Task: estimate the ML-r2SCAN result for SrZn₃Sn₄O₁₂ (No. 164).
Answer: predicted derivative of the smallest direct gap with respect to ln V -6.80 eV

Task: estimate the ML-r2SCAN+rVV10 result for C₁₀Na₁₂INO₆S (No. 1).
Answer: valence-band separation E_v1 − E_v2 0.011 eV

Q: What does ML-r2SCAN give for TlPTeO₃F₄ (No. 2)?
A: The valence-band separation E_v1 − E_v2 is 0.071 eV.

Q: What does ML-r2SCAN give for Sr₂Hf₅Sc₂Ta₂O₂₀ (No. 198) (at T = 300 K)?
A: The 90% quantile of the κ_L-weighted phonon frequency distribution is 172 cm-1.